Machine-learning estimates.

ML-r2SCAN gives amorphous Si61Ti30Al9 oxide (remark: a learned potential made the glass) a static relative permittivity of 6.6. ML-r2SCAN gives a-ZrO2 with a crystalline MoTi overlayer, with 4.5 O/nm² at the interface (remark: a learned potential made the glass; this method failed a lab check) an effective work function (EWF) of 3.7 eV. ML-r2SCAN predicts that YRhMnO (P4/nmm, #129) has a plasma frequency ωp of 2.5 eV. ML-r2SCAN gives Zr6Cu3SiPd2 (P-62m, #189) a ΔHf of -0.4 eV per atom. ML-HSE06 with spin–orbit coupling gives the interface of GaSb0.8125As0.1875 with In0.125Al0.75Ga0.125P0.8125Sb0.1875 grown on In0.5625Al0.4375P(001) (remark: this method failed a lab check) a conduction band offset (In0.125Al0.75Ga0.125P0.8125Sb0.1875 relative to GaAs0.1875Sb0.8125) of -0.2 eV. ML-HSE06 with spin–orbit coupling gives the interface of GaP0.0625As0.9375 with Al0.75In0.25As grown on GaSb(001) (remark: this method failed a lab check) a conduction band offset (In0.25Al0.75As relative to GaAs0.9375P0.0625) of 0.7 eV. ML-r2SCAN+D3 predicts that a-Se43As19Ge19Te19 (remark: a learned potential made the glass) has a predicted E_gap (excl. tail states) of 1.4 eV. ML-r2SCAN+rVV10 predicts that ZnInAlTe4 (P2/m, #10) has a bulk modulus B of 29 GPa. ML-r2SCAN+rVV10 predicts that the Sr (111)/KCl (110) interface (remark: this method failed a lab check) has a separation work of 0.3 J/m². ML-HSE06 gives the (10-11) facet of nickel tantalate (NiTa2O6) (P-31m, #162) (from the bulk band edges) an ionization potential (IP) of 8.6 eV. ML-r2SCAN predicts that NbPd9Cd2 (P4/mmm, #123) has a plasma frequency ωp of 3.5 eV. an ML model of a learned potential gives amorphous As51Sb11S38 a dens. of 3.8 g/cm3. ML-r2SCAN predicts that Mg2Rh5NiB2 (P4/mbm, #127) has a plasma frequency ωp of 3.6 eV. ML-r2SCAN+rVV10 predicts that Hf3Te2 (001) on Ni3S2 (10-11) (remark: this method failed a lab check) has an ideal work of separation (W_sep) of 0.5 J/m². ML-r2SCAN+rVV10 with HSE06 band edges predicts that AlGaN2 (100) [wurtzite (11-20)] grown on BaSnO3 (110) has a valence band offset (AlGaN2 relative to BaSnO3) of 1.5 eV. ML-r2SCAN gives amorphous SiO2/HfO2 with an oxide layer of 50% Al and 50% Y (remark: a learned potential made the glass; this method failed a lab check; the HfO2 is largely crystalline) a threshold voltage shift of -0.17 V.